Estimates for ideal, clean interfaces

ML-estimated r2SCAN+rVV10 run on orthorhombic InPO4(010) deposited on orthorhombic AgCd2GaS4(110) finished: work of separation = 0.65 J/m²
ML-estimated r2SCAN+rVV10 run on cubic Fe(110) deposited on orthorhombic HfSi2(021) finished: work of separation = 3.84 J/m²
ML-estimated r2SCAN+rVV10 run on hexagonal V2GaC(0001) deposited on cubic Na(110) finished: work of separation = 1.5 J/m²
ML-estimated r2SCAN+rVV10 run on cubic K2PdCl6(111) deposited on trigonal TiS2(0001) finished: work of separation = 0.25 J/m²
ML-estimated r2SCAN+rVV10 run on I4/mmm Gd2BiO2(001) on F-43m GaSb(100) (remark: this method failed a lab check: work of separation) finished: work of separation = 2.05 J/m²
ML-estimated r2SCAN+rVV10 run on P63/mmc CrSb(10-10) on Pnma Cr3C2(101) finished: work of separation = 2.55 J/m²
ML-estimated r2SCAN+rVV10 run on cubic ZrRu(110) deposited on orthorhombic RuSb2(110) (remark: this method failed a lab check: work of separation) finished: work of separation = 2.99 J/m²
ML-estimated r2SCAN+rVV10 run on tetragonal NbAs(101) deposited on cubic BeS(111)A (remark: this method failed a lab check: work of separation) finished: work of separation = 1.84 J/m²
ML-estimated r2SCAN+rVV10 run on tetragonal CoGa3(001) deposited on cubic Ir(100) finished: work of separation = 4.89 J/m²
ML-estimated r2SCAN+rVV10 run on TiSi2(111) (Fddd) deposited on tetragonal VNi3(001) finished: work of separation = 4.46 J/m²
ML-estimated r2SCAN+rVV10 run on P4/nmm InBi(001) on P63/mmc Ti3SiC2(0001) finished: work of separation = 2.68 J/m²
ML-estimated r2SCAN+rVV10 run on hexagonal BeO(10-10) deposited on orthorhombic BaTiO3(100) finished: work of separation = 1.1 J/m²
ML-estimated r2SCAN+rVV10 run on interface between Pt(001) and rhombohedral MoB2-structured MoB2(10−14) (remark: this method has passed no lab check, and failed one on pairs that react) finished: work of separation = 4.39 J/m²
ML-estimated r2SCAN+rVV10 run on cubic Pd13Te3(111) deposited on cubic ZnTe(111)B (remark: this method failed a lab check: work of separation) finished: work of separation = 1.77 J/m²
ML-estimated r2SCAN+rVV10 run on tetragonal PaAs2(001) deposited on cubic Ir(110) finished: work of separation = 3.77 J/m²
ML-estimated r2SCAN+rVV10 run on orthorhombic NbB(111) deposited on tetragonal CuInS2(101) (remark: this method failed a lab check: work of separation) finished: work of separation = 1.92 J/m²
ML-estimated r2SCAN+rVV10 run on hexagonal Ti2AlC(0001) deposited on cubic NbN(100) finished: work of separation = 3.74 J/m²
ML-estimated r2SCAN+rVV10 run on cubic ScF3(110) deposited on orthorhombic LaFeO3(100) finished: work of separation = 2.19 J/m²
ML-estimated r2SCAN+rVV10 run on interface between Ce(111) and Si-terminated W5Si3-structured W5Si3(110) (remark: this method has passed no lab check, and failed one on pairs that react) finished: work of separation = 3.04 J/m²
ML-estimated r2SCAN+rVV10 run on tetragonal Mo2B(101) deposited on tetragonal GeO2(100) (remark: this method failed a lab check: work of separation) finished: work of separation = 2.48 J/m²
ML-estimated r2SCAN+rVV10 run on interface between Ga(010) and N-terminated TaN(10−12) (tungsten carbide type) (remark: this method has passed no lab check, and failed one on pairs that react) finished: work of separation = 1.77 J/m²
ML-estimated r2SCAN+rVV10 run on cubic ZrC(100) deposited on cubic KMgH3(110) (remark: this method failed a lab check: work of separation) finished: work of separation = 1.25 J/m²
ML-estimated r2SCAN+rVV10 run on tetragonal ScPO4(110) deposited on hexagonal AlN(11-20) finished: work of separation = 0.82 J/m²
ML-estimated r2SCAN+rVV10 run on orthorhombic HfSi(210) deposited on cubic HfMo2(100) finished: work of separation = 4.61 J/m²
ML-estimated r2SCAN+rVV10 run on tetragonal ZrO2(001) deposited on rhombohedral Bi2Te2S(0001) finished: work of separation = 0.32 J/m²
ML-estimated r2SCAN+rVV10 run on orthorhombic Ca2Si(001) deposited on rhombohedral AlF3(01-12) finished: work of separation = 0.77 J/m²
ML-estimated r2SCAN+rVV10 run on tetragonal CuGaSe2(101) deposited on tetragonal GeO2(110) finished: work of separation = 0.79 J/m²
ML-estimated r2SCAN+rVV10 run on interface between Pb(111) and rock salt-structured KBr(110) (remark: this method failed a lab check: a work of adhesion's change between two substrates) finished: work of separation = 0.3 J/m²
ML-estimated r2SCAN+rVV10 run on trigonal La2O3(0001) deposited on rhombohedral NaTmS2(0001) finished: work of separation = 0.62 J/m²
ML-estimated r2SCAN+rVV10 run on tetragonal MnPt(001) deposited on orthorhombic OsP2(101) (remark: this method failed a lab check: work of separation) finished: work of separation = 3.46 J/m²
ML-estimated r2SCAN+rVV10 run on tetragonal Hf2Si(211) deposited on cubic Pd(110) finished: work of separation = 4.68 J/m²
ML-estimated r2SCAN+rVV10 run on hexagonal TiSe(10-10) deposited on cubic RbCl(110) (remark: this method failed a lab check: work of separation) finished: work of separation = 0.31 J/m²